Fr3Au3N2 (Pm-3m), Au migration by the interstitial mechanism, charge: 1, path: the easiest
functional: ML-r²SCAN on a learned potential's paths
migration energy ΔE$_{m}$: 0.48 eV

Ta$_{6}$CoAl$_{2}$ (No. 189), $\mathrm{Co_{i}}$ diffusion, path: the easiest
functional: ML-r²SCAN on a learned potential's paths
migration energy ΔE$_{m}$: 0.98 eV